# Predictions of a model fitted to DFT for known or invented materials (not first-principles results)

Task: estimate the ML-r²SCAN result for Hf₃Sr [Cmcm].
Answer: ΔHf 0.19 eV per atom

Task: estimate the ML-r2SCAN+rVV10 result for Li₂IrF [P6₃/mmc].
Answer: ΔHf -1.57 eV per atom

Q: What does ML-r²SCAN give for MgIr₂Sn [Fm3̄m]?
A: The ΔHf is -0.35 eV per atom.

Q: What does ML-r²SCAN give for CoPdP [Pnma]?
A: The ΔHf is -0.49 eV per atom.

Task: estimate the ML-r²SCAN result for Zr₆C₃ON₂ [C2/m].
Answer: ΔHf -1.68 eV per atom

Task: estimate the ML-rev-vdW-DF2 result for Rb3PmNdTeF14 [Pnma].
Answer: ΔHf -3.16 eV per atom

Task: estimate the ML-r²SCAN result for TaBi₂ [Pnma].
Answer: ΔHf 0.13 eV per atom

Q: What does ML-r²SCAN give for YAgSe2 [P-3m1]?
A: The ΔHf is -1.40 eV per atom.